Estimates for ideal, clean interfaces

Formula  Method  Remark  Ideal work of separation (W$_{sep}$) [J m-2]
Im-3m Nb(100) on P63/mmc LiO(10-12)  estimated r2SCAN+rVV10  this method failed a lab check: work of separation  7.48
R-3m Sb2Te2Se(0001) on P-3m1 BaMg2P2(0001)  estimated r2SCAN+rVV10  -  0.56
tetragonal yttrium disilicide (001) deposited on SmRh (100)  estimated r2SCAN+rVV10  -  4.15
Pt$_{3}$Ge (101) deposited on gold (100)  estimated r2SCAN+rVV10  -  2.76
TiAlN$_{2}$ (001) [rock salt (100)] deposited on neodymium hexaboride (111)  estimated r2SCAN+rVV10  -  1.65
LaRh$_{2}$ (110) deposited on ScPd$_{3}$ (110)  estimated r2SCAN+rVV10  -  3.86
Pt$_{3}$Si (110) deposited on titanium (10-10)  estimated r2SCAN+rVV10  -  5.32
SrPd$_{5}$ (10-10) deposited on FeNi$_{3}$ (100)  estimated r2SCAN+rVV10  -  3.69
I4/mmm Gd2BiO2(001) on P42/n Zr3Ge(100)  estimated r2SCAN+rVV10  -  2.91
Zr$_{5}$Si$_{3}$ (10-10) deposited on praseodymium bromide (10-11)  estimated r2SCAN+rVV10  this method failed a lab check: work of separation  1.46
aluminum diboride (0001) deposited on Ti$_{3}$B$_{4}$ (001)  estimated r2SCAN+rVV10  -  4.04
gold (111) deposited on HgCdO$_{2}$ (100)  estimated r2SCAN+rVV10  this method failed a lab check: work of separation  0.97